According to ML-DFT-r2SCAN, La₉Mg₂Zn₂Ir₂Rh₃ (space group No. 139) has an interband ε2 (5 eV) of 7.30.

At the ML-r²SCAN+rVV10 level, LiMgIn2Te4 (space group Fmm2) shows an interband ε2 (5 eV) of 8.7.